Estimated by a model fitted to DFT

ML-r2SCAN+rVV10 predicts that Au(001) on KBr(001) (rock salt structure) (remark: this method failed a lab check: a work of adhesion's change between two substrates) has a separation work of 0.5 J/m².
ML-r2SCAN+rVV10 gives Pnma TiSi(110) on P63/mcm Ti5Si3(10-10) an ideal work of separation (W_sep) of 4.3 J/m².